Machine-learning estimates, not calculations

Compound  Space group  System  Method  Binding energy for all-neutral constituents [eV]
monoclinic HfO2  P21/c  Lu_Hf-Mg_Hf pair  ML-estimated HSE06  0.86